ML estimates for possibly hypothetical materials (not simulated directly)

With ML-r2SCAN+rVV10, we obtain for the Pb–Sn antisite pair in Pb3SnS4 (P4/mmm, no. 123) (charge: 0) a formation energy of a close antisite pair of -0.12 eV.